Estimates for ideal, clean interfaces

1. ZrC (100)/LaOBr (001) interface: ML-predicted r²SCAN+rVV10 (remark: this method failed a lab check: work of separation) work of separation 0.35 J/m²
2. Pd (111) on a Bi2O3 (−101) substrate: ML-predicted r²SCAN+rVV10 (remark: this method failed a lab check: a work of adhesion's change between two substrates) work of separation 1.2 J/m²
3. Rh (001) on a ScN (001) substrate: ML-predicted r²SCAN+rVV10 (remark: this method failed its lab check) work of separation 2.55 J/m²
4. Fe3O4 (110)/orthorhombic BaTiO3 (010) interface: ML-predicted r²SCAN+rVV10 (remark: this method failed a lab check: work of separation) work of separation 2.38 J/m²